Compound & Symmetry & Theory & Predicted bandgap energy [eV] \\
\hline
Cu2Cr2SbO6 & C2/m & ML-r²SCAN & 1.50 \\